Q: What does ML-DFT (r2SCAN) give for GaLa2O13Sr2Ta4 (Immm, no. 71)?
A: The Im ε_inter at ħω = 3 eV is 0.92.

Q: What does ML-DFT (r2SCAN) give for Ge3IrLa6Pt2Sr2 (P1, no. 1)?
A: The Im ε_inter at ħω = 3 eV is 12.4.

Q: What does ML-DFT (r2SCAN) give for Al3Au4Cu3MnZn (Cmmm, no. 65)?
A: The Im ε_inter at ħω = 3 eV is 11.5.

Q: What does ML-DFT (r2SCAN) give for Y3Ir3AlTi2 (Amm2)?
A: The Im ε_inter at ħω = 3 eV is 16.8.